AlGaSr₆ (space group #139) by ML-r²SCAN → reflectance at a wavelength of 450 nm 43.9 %
Al₁₃Ru₂ (space group #2) by ML-r²SCAN → reflectance at a wavelength of 450 nm 64.1 %
RbSb₂Sn₂ (space group #12) by ML-r²SCAN+rVV10 → reflectance at a wavelength of 450 nm 47.9 %
Cu₆Ni₅Ru (space group #65) by ML-r²SCAN → reflectance at a wavelength of 450 nm 61.9 %
Au₁₀Ga₁₄Ta₆Zn₁₃ (space group #38) by ML-r²SCAN → reflectance at a wavelength of 450 nm 57.2 %
Sn₂VY (space group #166) by ML-r²SCAN → reflectance at a wavelength of 450 nm 48.8 %
BaIn (space group #74) by ML-r²SCAN → reflectance at a wavelength of 450 nm 54.1 %
Mn₄RbSe₁₈Sn₂ (space group #166) by ML-r²SCAN+rVV10 → reflectance at a wavelength of 450 nm 35.3 %
Al₂Pd₂Sn (space group #139) by ML-r²SCAN → reflectance at a wavelength of 450 nm 61.4 %
Ba2RuAu3Ge4 (space group P-4m2) by ML-r²SCAN → reflectance at a wavelength of 450 nm 43.8 %
FeHfInPd (space group #216) by ML-r²SCAN → reflectance at a wavelength of 450 nm 42.8 %
Ba8LaIn4Ni2 (space group P4/nmm) by ML-r²SCAN → reflectance at a wavelength of 450 nm 48.4 %
Tm₅V₂ (space group #15) by ML-r²SCAN → reflectance at a wavelength of 450 nm 54.3 %
Ca2PdPt3Si4 (space group P-4m2) by ML-r²SCAN → reflectance at a wavelength of 450 nm 48.7 %
Cu₂Ga₆PtSr₃Zr (space group #129) by ML-r²SCAN → reflectance at a wavelength of 450 nm 52.9 %
AsN₂PtSr₂ (space group #47) by ML-r²SCAN → reflectance at a wavelength of 450 nm 29.5 %
La2Ag17 (space group R-3m) by ML-r²SCAN → reflectance at a wavelength of 450 nm 57.8 %
Sr2Au4ZnSn3 (space group P-4m2) by ML-r²SCAN → reflectance at a wavelength of 450 nm 56.8 %
HfIr₁₀Sb₂Zr (space group #123) by ML-r²SCAN → reflectance at a wavelength of 450 nm 57.7 %
Ir₄Mg₆Si₆Zr (space group #22) by ML-r²SCAN → reflectance at a wavelength of 450 nm 45.7 %
Eu₅In₂P₆ (space group #51) by ML-r²SCAN+rVV10 → reflectance at a wavelength of 450 nm 36.9 %
RhNbSn2Sb2 (space group P4mm) by ML-r²SCAN → reflectance at a wavelength of 450 nm 53.0 %
InSr₈ (space group #12) by ML-r²SCAN → reflectance at a wavelength of 450 nm 50.8 %
Ba₅Li₃ (space group #162) by ML-r²SCAN → reflectance at a wavelength of 450 nm 51.3 %
Mg₂N₄Y (space group #15) by ML-r²SCAN → reflectance at a wavelength of 450 nm 18.4 %
GeMn₃Nb₂ (space group #194) by ML-r²SCAN → reflectance at a wavelength of 450 nm 54.3 %
Ga₆SnZn (space group #38) by ML-r²SCAN → reflectance at a wavelength of 450 nm 88.7 %
MoNi2Ir (space group Ama2) by ML-r²SCAN → reflectance at a wavelength of 450 nm 66.7 %
AsCa₂Rh₂ (space group #15) by ML-r²SCAN → reflectance at a wavelength of 450 nm 46.0 %
Ag₁₀CaPd₂ (space group #69) by ML-r²SCAN → reflectance at a wavelength of 450 nm 57.6 %
Ga₂NZr₄ (space group #139) by ML-r²SCAN → reflectance at a wavelength of 450 nm 48.8 %
Y4NiMn (space group P4/mcc) by ML-r²SCAN → reflectance at a wavelength of 450 nm 50.4 %